Learned estimates of DFT results (not simulated directly):

According to an ML model of the study of a defect (r2SCAN, against HSE06's band edges), interstitial H in Na2Mo3S4 [P63/mmc] (remark: further charges may be stable) has a defect's formation energy in mid-gap, under the growth that favours it of 1.64 eV.
According to ML-r2SCAN with HSE06 band edges, the V_F defect in F6S [P63cm] (growth conditions most conducive to defect formation) (remark: further charges may be stable) has a formation energy with Fermi level in mid gap of 1.20 eV.
According to an ML model of the study of a defect (r2SCAN+rVV10, against HSE06's band edges), interstitial H in GaTe [C2/m] (remark: further charges may be stable) has a defect's formation energy in mid-gap, under the growth that favours it of 1.64 eV.
According to ML-r2SCAN with HSE06 band edges, the W_i defect in Mg3O6W [R-3] (growth conditions most conducive to defect formation) (remark: further charges may be stable) has a formation energy with Fermi level in mid gap of 0.90 eV.
According to ML-r2SCAN with HSE06 band edges, the H_i defect in GeO8Ti3 [C222] (growth conditions most conducive to defect formation) (remark: further charges may be stable) has a formation energy with Fermi level in mid gap of -0.41 eV.
According to ML-r2SCAN with HSE06 band edges, the V_Al defect in AlCuSe2 [Pna21] (growth conditions most conducive to defect formation) (remark: further charges may be stable) has a formation energy with Fermi level in mid gap of 1.01 eV.
At the ML model of the study of a defect (r2SCAN, against HSE06's band edges, with one trapped carrier's self-interaction removed) level, the F_O defect in CdMg2O6Te [R3] (remark: further charges may be stable) shows a defect's formation energy in mid-gap, under the growth that favours it of 0.07 eV.
According to ML-r2SCAN with HSE06 band edges, the Ce_Sr defect in O8SnSrV2 [C2/c] (growth conditions most conducive to defect formation) (remark: further charges may be stable) has a formation energy with Fermi level in mid gap of -0.17 eV.
According to ML-r2SCAN+rVV10 with HSE06 band edges, the Ti_Al defect in ordered In0.75Al0.25P [C2221] (growth conditions most conducive to defect formation) (remark: further charges may be stable) has a formation energy with Fermi level in mid gap of 1.47 eV.
At the ML-r2SCAN+rVV10 with HSE06 band edges level, the Li_Zn defect in ordered Mg0.5Zn0.5Se [Pna21] (growth conditions most conducive to defect formation) (remark: further charges may be stable) shows a formation energy with Fermi level in mid gap of 0.07 eV.
According to ML-r2SCAN with HSE06 band edges, the Sn_P defect in O7P2Sn2 [P-1] (growth conditions most conducive to defect formation) (remark: further charges may be stable) has a formation energy with Fermi level in mid gap of 1.40 eV.
According to an ML model of the study of a defect (r2SCAN, against HSE06's band edges), interstitial H in BAs [P42/mnm] (remark: further charges may be stable) has a defect's formation energy in mid-gap, under the growth that favours it of 2.28 eV.
According to an ML model of the study of a defect (r2SCAN, against HSE06's band edges), interstitial Ag in CaTa4O11 [P6322] (remark: further charges may be stable) has a defect's formation energy in mid-gap, under the growth that favours it of 1.31 eV.
At the ML-r2SCAN with HSE06 band edges level, the Se_Sb defect in GaNi2SbTi2 [I-42d] (growth conditions most conducive to defect formation) (remark: further charges may be stable) shows a formation energy with Fermi level in mid gap of 0.74 eV.
At the ML-r2SCAN with HSE06 band edges level, the V_B defect in B3O6Sb [Cmc21] (growth conditions most conducive to defect formation) (remark: further charges may be stable) shows a formation energy with Fermi level in mid gap of 1.82 eV.
At the ML-r2SCAN+rVV10 with HSE06 band edges level, the Nd_Be defect in Be7MgO6Se2 [P-1] (growth conditions most conducive to defect formation) (remark: further charges may be stable) shows a formation energy with Fermi level in mid gap of 3.22 eV.
According to ML-r2SCAN with HSE06 band edges, O on K's site in Fr3KLi24Sb4O24 [P-3] (in the growth that favours it most) (remark: further charges may be stable) has a formation energy with Fermi level in mid gap of 1.99 eV.
At the ML-r2SCAN with HSE06 band edges level, the Ho_Sr defect in O4SiSr2 [I4/mmm] (growth conditions most conducive to defect formation) (remark: further charges may be stable) shows a formation energy with Fermi level in mid gap of -0.18 eV.
According to ML-r2SCAN with HSE06 band edges, the Ge_P defect in AlPSi [I-42m] (growth conditions most conducive to defect formation) (remark: further charges may be stable) has a formation energy with Fermi level in mid gap of 0.99 eV.
According to ML-r2SCAN+rVV10 with HSE06 band edges, Br on S's site in Cs6MgS4 [P63mc] (in the growth that favours it most) (remark: further charges may be stable) has a formation energy with Fermi level in mid gap of -0.34 eV.
According to ML-r2SCAN with HSE06 band edges, the Co_Mg defect in BaMgO8Si2Sr2 [P-3m1] (growth conditions most conducive to defect formation) (remark: further charges may be stable) has a formation energy with Fermi level in mid gap of 0.35 eV.
According to ML-r2SCAN with HSE06 band edges, Sr vacancy in Sr2LaTaO6 [P21/c] (in the growth that favours it most) (remark: further charges may be stable) has a formation energy with Fermi level in mid gap of 0.44 eV.
According to ML-r2SCAN+rVV10 with HSE06 band edges, the F_S defect in AsHgI2S2Te2 [C2] (growth conditions most conducive to defect formation) (remark: further charges may be stable) has a formation energy with Fermi level in mid gap of 0.79 eV.
According to an ML model of the study of a defect (r2SCAN, against HSE06's band edges), the Cu_i defect in O2Sn3Sr9 [P-3m1] (remark: further charges may be stable) has a defect's formation energy in mid-gap, under the growth that favours it of 1.16 eV.
At the ML model of the study of a defect (r2SCAN, against HSE06's band edges, with one trapped carrier's self-interaction removed) level, the Si_S defect in ordered ZnSe0.875S0.125 [F-43m] (remark: further charges may be stable) shows a defect's formation energy in mid-gap, under the growth that favours it of 2.60 eV.
At the ML model of the study of a defect (r2SCAN, against HSE06's band edges) level, the H_i defect in scheelite ErO4V (remark: further charges may be stable) shows a defect's formation energy in mid-gap, under the growth that favours it of 0.37 eV.
According to an ML model of the study of a defect (r2SCAN, against HSE06's band edges), the Cu_i defect in CeO16Zr7 [P1] (remark: further charges may be stable) has a defect's formation energy in mid-gap, under the growth that favours it of 1.84 eV.
At the ML-r2SCAN with HSE06 band edges level, the Sn_As defect in As2BeSi [I-42d] (growth conditions most conducive to defect formation) (remark: further charges may be stable) shows a formation energy with Fermi level in mid gap of 1.60 eV.
At the ML-r2SCAN+rVV10 with HSE06 band edges level, the V_Zn defect in ordered Cd0.5Zn0.5Te [R3m] (growth conditions most conducive to defect formation) (remark: further charges may be stable) shows a formation energy with Fermi level in mid gap of 0.57 eV.
At the ML-r2SCAN+rVV10 with HSE06 band edges level, the Zn_Ga defect in ordered GaSb0.5As0.5 [I-42d] (growth conditions most conducive to defect formation) (remark: further charges may be stable) shows a formation energy with Fermi level in mid gap of -0.06 eV.
At the ML model of the study of a defect (r2SCAN, against HSE06's band edges) level, the N_S defect in S2TeZn3 [Cc] (remark: further charges may be stable) shows a defect's formation energy in mid-gap, under the growth that favours it of 1.31 eV.
At the ML-r2SCAN+rVV10 with HSE06 band edges level, the Zn_Ca defect in CaErInTe4Zn [Imm2] (growth conditions most conducive to defect formation) (remark: further charges may be stable) shows a formation energy with Fermi level in mid gap of 0.52 eV.